Estimates, from a fitted model

For each compound: ML-estimated bulk modulus [GPa]; ML-estimated enthalpy of formation [eV/at.]; ML-estimated volume per atom [Å³ per atom]
In4SiC4 104 0.40 16.25
Mo4Sm2B3Co3 185 -0.35 13.91
MoNbCr 238 -0.03 15.49
Si6Se 69 -0.14 20.3
Rb8In10Cu 16.1 -0.19 39.3
NaCdPd2F7 (Fd-3m) 66 -2.02 13.72
La1.5Pr0.5Te5 50.0 -1.28 31.5
CdZrO3 159 -2.81 12.91
Mn2B0.1Fe0.9O4 151 -1.97 10.82
Tm2MnC2 125 -0.59 15.21
HgGa2O4 160 -1.72 11.86
CaNbF7 31.3 -3.58 14.77
SrBi (Fm-3m) 33.1 -0.95 37.4
Cr2GaGe 111 -0.13 13.96
Hg0.95Cd0.05I2 13.4 -0.36 40.2
NaGaSi3O8 59 -2.90 12.93
C9H6Te3Mo 12.6 0.21 15.34
Zn2NBr0.84I0.16 71 -0.62 18.44
BaRh2C2 (I4/mmm) 91 -0.27 17.38
PdN2 127 0.36 10.27
ZrAl2PdSe2Cl20 9.2 -1.19 28.0
LiS 31.8 -1.14 16.98
Mn3Al2(ZrS4)3 (Ia-3d) 69 -1.48 20.3
Tb0.87Ca0.13MnO3 176 -3.01 11.46